# Values estimated by a neural network for known or invented materials (not simulated directly)

InFe₁₉P₈O₄₈ (Imm2) | ML-HSE06 | high-frequency relative permittivity: 4.24
amorphous Al0.6Mg0.4O1.3 on Si3Ge | ML-r2SCAN with hybrid band edges (remark: a learned potential made the glass; this method failed a lab check) | electron injection barrier: 1.86 eV
Ge₃Te₂ (P3̄m1), (0001)-oriented surface | ML-r2SCAN | surface energy γ: 0.08 J/m^2
Os(0001)/1L PtSe₂ | ML-r2SCAN+rVV10 | rigid work of separation: 1.75 J/m^2
CaNb (P1), (101̄)-oriented surface | ML-PBEsol | vacuum work function: 2.80 eV
Mg₀.₃₇₅Zn₀.₆₂₅O/Al₀.₆₈₇₅Ga₀.₃₁₂₅N grown on In₀.₁₈₇₅Al₀.₈₁₂₅N(0001) | ML-HSE06 + SOC (remark: this method failed a lab check) | valence band offset Ev(Mg₀.₃₇₅Zn₀.₆₂₅O) − Ev(Al₀.₆₈₇₅Ga₀.₃₁₂₅N): 0.18 eV
MnNb₄O₁₁ (P2/c), (100)-oriented surface | ML-r2SCAN | valence band maximum below the vacuum level: 5.04 eV
InSn₂ (P6₂22), (112̄1)-oriented surface | ML-r2SCAN | vacuum work function: 4.05 eV
Pnma PbCl2(100) on I4/mmm Ca4Sb2O(001), fit 2 | ML-r2SCAN+rVV10 with HSE06 band edges | valence band offset Ev(PbCl₂) − Ev(Ca₄Sb₂O): -3.24 eV
amorphous Te₈₇Al₁₃ | ML-r2SCAN+D3 (remark: a learned potential made the glass) | ΔEf: -0.02 eV per atom
amorphous SiO₂–HfO₂ dielectric stack incorporating a layer of Li–Cs–O with cation fractions of 75% Li and 25% Cs | ML-r2SCAN (remark: a learned potential made the glass; this method failed a lab check; the HfO2 is largely crystalline) | threshold voltage shift ΔVth: -1.398 V
C30H28F4N12O6 (P-1) | ML-r2SCAN+rVV10 | me*: 8.5 m_0